Properties predicted by machine learning for possibly hypothetical materials:

[ML-r2SCAN+rVV10] MgPt₃Ta (P4mm): bulk modulus = 204 GPa
[ML-PBEsol] NbSnAs (P4/nmm): bulk modulus = 131 GPa
[ML-r2SCAN+rVV10] RbSr₂AsI₂ (P2₁/c): bulk modulus = 20.4 GPa
[ML-r2SCAN] Ca2MgSnS5 (Cmc21): bulk modulus = 46.4 GPa
[ML-r2SCAN+rVV10] Pr₃HoIn₄Co₃Hg (P4/nmm): bulk modulus = 71 GPa
[ML-r2SCAN] Ba₃SiSe₅ (I4/mcm): bulk modulus = 36.5 GPa
[ML-r2SCAN] CaFePb (Pnma): bulk modulus = 50.8 GPa
[ML-r2SCAN+rVV10] LiBa₂CuAs₂ (P-6m2): bulk modulus = 48.8 GPa
[ML-r2SCAN] Re₂FeNb₃ (P1): bulk modulus = 237 GPa
[ML-r2SCAN+rVV10] Ba2Cu3AgZn4 (P-4m2): bulk modulus = 56 GPa
[ML-r2SCAN+rVV10] Zn₅Ga₁₀Te₁₂S₈ (I-42m): bulk modulus = 42.2 GPa
[ML-r2SCAN] ordered Ta₁.₅Nb₁.₅Al (Immm): bulk modulus = 172 GPa